Learned estimates of DFT results for materials that may not exist

| formula | space group | theory | permittivity at 633 nm (ε1) |
|---|---|---|---|
| Ba₂Cu₂In | #65 | ML-r2SCAN | -4.1 |
| SrCu5 | F-43m | ML-r2SCAN | -7.0 |
| Ca2Ge5InB2 | P4/mbm | ML-r2SCAN | -1.0 |
| Sc₇Ni | #139 | ML-r2SCAN | -1.8 |